formula & symmetry & method & predicted band gap [eV] \\
\hline
Mg₄AgI₅ & R3m & ML-HSE06 & 1.6 \\
sodium bromite (NaBrO₂) & P2₁/c & ML-HSE06 & 3.9 \\
Rb2MgRuO4 & I-4 & ML-HSE06 & 2.2 \\
CuLa₄YbTe₈ & P4̄2m & ML-HSE06 & 0.1 \\
La₅Zn₂Ga₃O₁₄ & Pnnm & ML-DD-RSH-CAM with spin-orbit coupling & 5.2 \\
KBa₂Zn₃P₂H₅ & P3m1 & ML-HSE06 & 2.1 \\
ordered Mg₀.₄Zn₀.₆Se & I4̄m2 & ML-HSE06 & 2.8 \\
Hf2TiCu4Si4 & Immm & ML-HSE06 & 0.0 \\
SrCaMgAsP & Cmc2₁ & ML-GW (G0W0 from r2SCAN) & 2.3 \\
CuCo3Sn2S8 & Imm2 & ML-HSE06 & 1.2 \\
Sc₂₉Te₂As₇Se₂₁ & Amm2 & ML-HSE06 & 0.0 \\
NaZnInSe₃ & P2₁/m & ML-G0W0 with spin-orbit coupling & 2.2 \\